lithium magnesium indium sulfide (LiMgInS3) in Cm; ML-r2SCAN+rVV10; directionally averaged lattice thermal conductivity κ_l at room temperature for a monoisotopic composition (Peierls–Boltzmann equation, r2SCAN) 9.3 W/(m·K)
thallium aluminum nitride (TlAl2N3) in Fdd2; ML-r2SCAN; directionally averaged lattice thermal conductivity κ_l at room temperature for a monoisotopic composition (Peierls–Boltzmann equation, r2SCAN) 21.2 W/(m·K)
antimony selenobromide in I-4, at 300 K; ML-r2SCAN+rVV10; lattice thermal conductivity κ_pure of isotopically pure material 0.66 W/(m·K)
TiONH in P2_1/m, temperature: 300; ML-r2SCAN+rVV10; directionally averaged lattice thermal conductivity κ_l at room temperature for a monoisotopic composition (Peierls–Boltzmann equation, r2SCAN) 14.4 W/(m·K)
MnY2TeO8 in Cmmm, at 300 K; ML-r2SCAN+U; lattice thermal conductivity κ_pure of isotopically pure material 14.0 W/(m·K)
Li2NiGeO4 in Imma; ML-r2SCAN; directionally averaged lattice thermal conductivity κ_l at room temperature for a monoisotopic composition (Peierls–Boltzmann equation, r2SCAN) 12.6 W/(m·K)
AgGaSeS in Cc; ML-r2SCAN; directionally averaged lattice thermal conductivity κ_l at room temperature for a monoisotopic composition (Peierls–Boltzmann equation, r2SCAN) 0.73 W/(m·K)
Cs2HfS3 in Cmcm, at 300 K; ML-r2SCAN+rVV10; lattice thermal conductivity κ_pure of isotopically pure material 0.82 W/(m·K)